Estimates, from a fitted model

EuZrAgS3: ML-estimated band gap = 1.48 eV